Neural-network predictions for known or invented materials:

Calculations on the (001) surface of Zn2HfGeO6 in P21/c with ML-r²SCAN+rVV10 yield a γ_surf of 1.47 J m⁻².

With ML-r2SCAN meta-GGA, we obtain for the (001) surface plane of tetragonal Li4OPt2 in I4/mmm, tetragonal a γ_surf of 0.71 J m⁻².

Calculations on the (11-20) surface of KTm3Cu2Se6 in P3m1 with ML-r2SCAN meta-GGA yield a γ_surf of 0.63 J m⁻².

Calculations on the (110) surface plane of tetragonal Dy2NiSb4 in P-4m2, tetragonal with ML-r²SCAN+rVV10 yield a γ_surf of 1.01 J m⁻².